Learned estimates of DFT results for real and hypothetical materials:

Formula; Symmetry; Theory; Effective mass (holes) [m_e]
Fr2RbCa2Br7; I4/mmm; ML-r2SCAN+rVV10; 4